Estimates for ideal, clean interfaces

At the ML-predicted r2SCAN+rVV10 level, Fm-3m K2Te(110) on Pnnm RuSb2(110) shows a W_sep of 0.47 J m⁻². At the ML-predicted r2SCAN+rVV10 level, a film of cubic GeTe(111) on rhombohedral IrF3(0001) shows a W_sep of 1.24 J m⁻². At the ML-predicted r2SCAN+rVV10 level, a film of TaN(10-10) [P-6m2] on C49 ZrSi2(010) shows a W_sep of 2.86 J m⁻². At the ML-predicted r2SCAN+rVV10 level, a film of monoclinic Ta2Se3(10-1) on trigonal Pr2O2S(0001) (remark: this method failed a lab check: work of separation) shows a W_sep of 0.55 J m⁻². At the ML-predicted r2SCAN+rVV10 level, a film of hexagonal Zr(10-10) on pyroxene-type BiGaO3(100) (remark: this method failed a lab check: work of separation) shows a W_sep of 4.59 J m⁻². According to ML-predicted r2SCAN+rVV10, a film of orthorhombic CaTi2O4(001) on cubic Mo3Ge(111) has a W_sep of 2.25 J m⁻². According to ML-predicted r2SCAN+rVV10, a film of cubic LuPd(110) on rhombohedral KLaTe2(01-12) (remark: this method failed a lab check: work of separation) has a W_sep of 0.93 J m⁻². According to ML-predicted r2SCAN+rVV10, a film of zircon-type HfSiO4(100) on orthorhombic BaCeO3(010) has a W_sep of 1.84 J m⁻². At the ML-predicted r2SCAN+rVV10 level, Fd-3m LiGa(110) on Fd-3m YPt2(110) shows a W_sep of 2.63 J m⁻². At the ML-predicted r2SCAN+rVV10 level, a film of hexagonal V2AlC(10-10) on tetragonal AgInS2(101) (remark: this method failed a lab check: work of separation) shows a W_sep of 1.38 J m⁻². According to ML-predicted r2SCAN+rVV10, a film of B2 PrHg(111) on face-centered cubic Al(100) has a W_sep of 1.92 J m⁻². At the ML-predicted r2SCAN+rVV10 level, Fm-3m SrSe(100) on P42/mnm TiO2(100) shows a W_sep of 0.72 J m⁻². According to ML-predicted r2SCAN+rVV10, P63/mmc Er(0001) on F-43m HoNiSb(110) (remark: this method failed a lab check: work of separation) has a W_sep of 2.47 J m⁻². At the ML-predicted r2SCAN+rVV10 level, a Re(0001)/corundum-type In2O3(01−12) stack (remark: this method failed a lab check: a work of adhesion's change between two substrates) shows a W_sep of 2.24 J m⁻². At the ML-predicted r2SCAN+rVV10 level, a film of orthorhombic Bi2SiO5(100) on monoclinic AlGa3N4(010) [wurtzite (11-20)] shows a W_sep of 2.9 J m⁻². At the ML-predicted r2SCAN+rVV10 level, a film of SiO2(101) [I-42d] on trigonal MgAl2C2(0001) shows a W_sep of 1.37 J m⁻². According to ML-predicted r2SCAN+rVV10, a film of MgCu2-type ZrW2(110) on face-centered cubic Al(100) has a W_sep of 4.33 J m⁻². According to ML-predicted r2SCAN+rVV10, Rh(111) on TaN-ended TaN(0001) (ε-TaN structure) (remark: this method has passed no lab check, and failed one on pairs that react) has a W_sep of 3.18 J m⁻². According to ML-predicted r2SCAN+rVV10, P63/mmc PtSn(10-10) on Cmcm ScGe(010) has a W_sep of 1.94 J m⁻². According to ML-predicted r2SCAN+rVV10, I4/mmm Y2BiO2(001) on Fm-3m BaTe(100) (remark: this method failed a lab check: work of separation) has a W_sep of 0.78 J m⁻². According to ML-predicted r2SCAN+rVV10, a Ti(0001)/V-terminated SrVO3(001) stack (remark: this method has passed no lab check, and failed one on pairs that react) has a W_sep of 3.99 J m⁻². According to ML-predicted r2SCAN+rVV10, a film of monoclinic NbSe3(001) on pyrochlore Bi2Ru2O7(110) has a W_sep of 1 J m⁻². According to ML-predicted r2SCAN+rVV10, P4/mmm CoPt(101) on Cmcm ZrTe5(010) has a W_sep of 0.94 J m⁻². According to ML-predicted r2SCAN+rVV10, a film of monoclinic MoO2(100) on hexagonal WN(0001) has a W_sep of 3.35 J m⁻². According to ML-predicted r2SCAN+rVV10, a film of rhombohedral RbHoSe2(11-20) on rhombohedral RbTmS2(0001) has a W_sep of 0.28 J m⁻². According to ML-predicted r2SCAN+rVV10, a film of hexagonal YCu5(11-21) on orthorhombic SrCaSi(001) (remark: this method failed a lab check: work of separation) has a W_sep of 1.74 J m⁻². According to ML-predicted r2SCAN+rVV10, P4/nmm AgLaOS(001) on Pa-3 ZnSe2(100) has a W_sep of 0.85 J m⁻². At the ML-predicted r2SCAN+rVV10 level, an AgMg(110)/Li2SiO3(100) stack (remark: this method failed a lab check: a work of adhesion's change between two substrates) shows a W_sep of 0.45 J m⁻². According to ML-predicted r2SCAN+rVV10, a film of rutile-type IrO2(100) on orthorhombic TiGe2(010) has a W_sep of 3.78 J m⁻². At the ML-predicted r2SCAN+rVV10 level, La(001) on HfSi2(101) (C49 structure) (remark: this method has passed no lab check, and failed one on pairs that react) shows a W_sep of 2.51 J m⁻². At the ML-predicted r2SCAN+rVV10 level, Fm-3m LaH2(110) on Pm-3m Pd3Sn(111) shows a W_sep of 1.88 J m⁻². At the ML-predicted r2SCAN+rVV10 level, a film of NaCl-type TbAs(100) on orthorhombic SrN6(011) (remark: this method failed a lab check: work of separation) shows a W_sep of 0.5 J m⁻².